A fitted model's guesses:

compound & space group & method & polaron binding energy E_p (holes) [meV] \\
\hline
LaCd4Si6As6P8 & P-1 & ML-r2SCAN & 9.8 \\
Sr4Te3S & P2/c & ML-r²SCAN+rVV10 and r²SCAN & 44 \\
C8H7BF3K & Pca21 & ML-r²SCAN+rVV10 and r²SCAN & 156 \\
MgBe7Zn4S12 & Imm2 & ML-r²SCAN+rVV10 and r²SCAN & 64 \\
Tl6SI4 & P4/mnc & ML-r²SCAN+rVV10 and r²SCAN & 27.3 \\
Li12Y2TaNbS16 & P-1 & ML-r2SCAN & 106 \\
LiCa2H5 & Pccn & ML-r2SCAN & 278 \\
CaSiN2 & Cmce & ML-r2SCAN & 168 \\
CoIn2O4 & R-3m & ML-r2SCAN & 244 \\
MgZnGeSe4 & P-1 & ML-r²SCAN+rVV10 and r²SCAN & 35 \\
Cu7AsP16 & Ccce & ML-r2SCAN & 1.44 \\
MgTa2CdAg2S8 & P4mm & ML-r2SCAN & 40 \\
SiAs2S5 & C2 & ML-r²SCAN+rVV10 and r²SCAN & 38 \\
CeGe3O8 & P1 & ML-r2SCAN & 316 \\
Mg6SSe5 & C2/m & ML-r²SCAN+rVV10 and r²SCAN & 85 \\
ZnBe2O3 & Cmc21 & ML-r2SCAN & 323 \\
Au2SiS3 & P3m1 & ML-r2SCAN & 13.2 \\
Na2Ti4O9 & R3 & ML-r2SCAN & 478 \\
Ho(OH)2Cl & C2 & ML-r²SCAN+rVV10 and r²SCAN & 234 \\
Ag2CdGeSeS3 & Cm & ML-r2SCAN & 25.0 \\
BaAl2Ga2Ag2O8 & C2 & ML-r2SCAN & 291 \\
Ca3AlCNBr2 & P2/c & ML-r2SCAN & 179 \\
BaAg2ThO4 & I222 & ML-r2SCAN & 132 \\
LiBiW2O8 & P-1 & ML-r2SCAN & 266 \\